{"compound": "AlGaAs (Al fraction 0.4375)/InAlP (In fraction 0.5625) heterojunction (substrate: GaAs0.5625P0.4375(001))", "method": "ML-HSE06+SOC", "remark": "this method failed a lab check", "conduction-band edge of In0.5625Al0.4375P above that of Al0.4375Ga0.5625As [eV]": -0.25}
{"compound": "ZnSe/In0.1875Ga0.8125Sb on InP(001)", "method": "ML-HSE06+SOC", "remark": "this method failed a lab check", "conduction-band edge of In0.1875Ga0.8125Sb above that of ZnSe [eV]": 0.19}